Rough figures, taken from calculations and perturbed at random

A complex of a C substitutional on N and a Zn substitutional on Ga in wurtzite GaN (space group P6_3mc) was studied in approximate DFT-HSE06, where its association energy for neutral pair from neutral constituents (> 0 is attractive) equals 0.77 eV.